Machine-learning estimates for real and hypothetical materials:

Formula	Symmetry	Case	Method	Remark	Result
LaSiP3	P21/c	C on P's site	ML-DFT-HSE06	further charges may be stable	E(0/1-) - E$_{VBM}$ 0.40 eV
trigonal Mn$_2$Ni$_3$Al	P$\bar{3}$m1	one manganese and one nickel atom with their lattice sites swapped, charge: 0	ML-DFT-r2SCAN	-	total energy change on exchanging the positions of two nearby atoms 0.65 eV
monoclinic Al$_{21}$Ga$_3$Ge$_8$Pd$_{12}$Pt$_4$	C2/m	-	ML-DFT-r2SCAN	-	bulk modulus K 129 GPa
Rh3Bi2	C2/m	(100) surface	ML-r2SCAN+rVV10	-	work function φ 4.20 eV
rhombohedral KYbTi$_2$O$_6$	R$\bar{3}$	-	ML-PBE0	without LO-TO splitting	highest-frequency Γ mode without LO–TO splitting 733 cm⁻¹
monoclinic Cu$_2$In$_2$TeS$_3$	C2	Zn interstitial	an ML model of the study of a defect (r2SCAN, against HSE06's band edges)	further charges may be stable	ΔE$_f$ of the defect at midgap under optimal growth conditions for its formation 2.03 eV
non-crystalline lanthanum tellurium oxide (La$_{0.55}$Te$_{0.45}$O$_{1.725}$)	-	-	ML-r2SCAN+rVV10	a learned potential made the glass	elastic modulus (E) 51.8 GPa
YTaO4	C2/c	interstitial Ag	an ML model of the study of a defect (r2SCAN, against HSE06's band edges)	further charges may be stable	ΔE$_f$ of the defect at midgap under optimal growth conditions for its formation 4.02 eV
HfMg3Ti2N6	Cc	(110) surface, from the bulk band edges	ML-DFT-r2SCAN	-	ionisation energy 4.20 eV
P-3m1 MgBe2N2(10-11) on F-43m BeS(110)	-	-	ML-r2SCAN+rVV10 with HSE06 band edges	-	ΔE$_v$ (film relative to the substrate) 1.64 eV
LiMg4ScAl2Ag2Te10	I-42m	-	ML-r2SCAN+rVV10	-	bulk modulus K 39.5 GPa
InAs/AlGaAs (31.25% Al) heterojunction (substrate: In$_{0.125}$Ga$_{0.875}$As(001))	-	-	ML-HSE06 + spin-orbit coupling	this method failed a lab check	ΔE$_c$ (second layer relative to the first layer) 0.80 eV
non-crystalline hafnium tantalum titanium scandium oxide (Hf$_{0.59}$Ta$_{0.25}$Ti$_{0.1}$Sc$_{0.06}$O$_{2.095}$)	-	-	ML-r2SCAN+rVV10	a learned potential made the glass	elastic modulus (E) 131 GPa
amorphous Sb31Te38Se31	-	-	ML-r2SCAN+D3	a learned potential made the glass	formation energy per atom -0.06 eV per atom
Mo$_3$Ga in contact with AlN (0001)	-	-	ML-r2SCAN with HSE06 band edges	this method failed a lab check	Schottky barrier to the conduction band 2.37 eV
trigonal V$_8$Fe$_9$Si$_8$Ru$_3$	P$\bar{3}$m1	-	ML-DFT-r2SCAN	-	estimated band gap E$_g$ 0.00 eV
tetragonal Sr$_2$RhTaO$_6$	I4/m	Ta-site vanadium	ML-r2SCAN with HSE06 band edges	further charges may be stable	E(1+/0) - E$_{VBM}$ 0.57 eV
orthorhombic GeTaS$_4$	Amm2	(0 0 1) facet	ML-DFT-r2SCAN	-	work function φ 5.63 eV
rhombohedral Ba$_2$AsCl	R$\bar{3}$m	-	ML-GW (G₀W₀@r2SCAN)	-	estimated band gap E$_g$ 2.11 eV
monoclinic Zr$_7$Mg$_3$Al$_8$	P2$_1$	-	ML-DFT-r2SCAN	-	bulk modulus K 98 GPa
monoclinic Ca$_2$LaNbO$_6$	Pc	-	ML-DFT-HSE06	-	electronic contribution to the dielectric constant 4.01
monoclinic Al$_2$O(SeO$_4$)$_2$	C2/m	-	ML-r2SCAN+U	-	electron band mass 0.61 mₑ
orthorhombic Zn$_2$Cr$_8$CoPdN$_2$	Cmcm	neutral N monovacancy, nitrogen-rich environment	ML-DFT-r2SCAN	-	E$_f$ 2.62 eV
gamma-Mg$_2$SiO$_4$	-	O monovacancy	ML-r2SCAN with HSE06 band edges	further charges may be stable	E(1+/0) - E$_{VBM}$ 3.51 eV